Properties predicted by machine learning for known or invented materials.

- Eu on InAlP2(001): ML-DFT (r2SCAN) interfacial energy -2.60 J/m^2
- Y2In on InAs(001): ML-DFT (r2SCAN) interfacial energy -1.64 J/m^2
- Pd₂Ge/InAlP₂(001) Schottky junction: ML-DFT (r2SCAN) interfacial energy 0.83 J/m^2
- YSb/InGaAs₂(110) Schottky junction: ML-DFT (r2SCAN) interfacial energy 0.07 J/m^2